Estimated by a model fitted to DFT

According to surrogate r2SCAN+rVV10, the hexagonal ThNi2(10-11)/orthorhombic lanthanum chromite (100) interface (remark: this method failed a lab check: work of separation) has a work of separation per unit area of 2.11 J/m². According to surrogate r2SCAN+rVV10, the rhombohedral NaTlO2(10-14)/cubic beryllium sulfide (100) interface has a work of separation per unit area of 1.67 J/m². According to surrogate r2SCAN+rVV10, I4/mcm Mo5Si3(110) on P6222 TaGe2(10-10) has a work of separation per unit area of 3.53 J/m². According to surrogate r2SCAN+rVV10, the hexagonal Pt2B(0001)/cubic lithium(110) interface has a work of separation per unit area of 2.87 J/m². According to surrogate r2SCAN+rVV10, the tetragonal V3S(110)/cubic trivanadium silicide (100) interface has a work of separation per unit area of 3.9 J/m². At the surrogate r2SCAN+rVV10 level, the sodium(110)–C40-structured vanadium disilicide (11−21) interface (remark: this method has passed no lab check, and failed one on pairs that react) shows an interface separation energy of 1.07 J/m². According to surrogate r2SCAN+rVV10, the zinc(0001)–rutile-structured ruthenium dioxide (101) interface (remark: this method has passed no lab check, and failed one on pairs that react) has an interface separation energy of 1.59 J/m². According to surrogate r2SCAN+rVV10, the cubic dysprosium dihydride (110)/tetragonal germanium dioxide (110) interface (remark: this method failed a lab check: work of separation) has a work of separation per unit area of 2 J/m². At the surrogate r2SCAN+rVV10 level, the orthorhombic cobalt digermanide (110)/tetragonal magnesium germanium arsenide (100) interface (remark: this method failed a lab check: work of separation) shows a work of separation per unit area of 1.96 J/m². According to surrogate r2SCAN+rVV10, the orthorhombic nickel diantimonide (101)/cubic gallium phosphide (110) interface (remark: this method failed a lab check: work of separation) has a work of separation per unit area of 0.88 J/m². According to surrogate r2SCAN+rVV10, the hexagonal PtSb(10-11)/cubic ScNi2(110) interface has a work of separation per unit area of 3.44 J/m². At the surrogate r2SCAN+rVV10 level, the hexagonal tantalum digermanide (0001)/cubic ScPt3(111) interface shows a work of separation per unit area of 3.81 J/m². According to surrogate r2SCAN+rVV10, the CuZn(110)–rock salt-structured hafnium carbide (110) interface (remark: this method has passed no lab check, and failed one on pairs that react) has an interface separation energy of 3.47 J/m². According to surrogate r2SCAN+rVV10, the orthorhombic Pd3Te2(021)/cubic thorium dioxide (111) interface (remark: this method failed a lab check: work of separation) has a work of separation per unit area of 0.8 J/m². According to surrogate r2SCAN+rVV10, P63/mmc Pt2B(0001) on R-3c CaCO3(10-11) (remark: this method failed a lab check: work of separation) has a work of separation per unit area of 0.6 J/m². At the surrogate r2SCAN+rVV10 level, the hexagonal thulium(0001)/hexagonal ruthenium(0001) interface shows a work of separation per unit area of 4.36 J/m².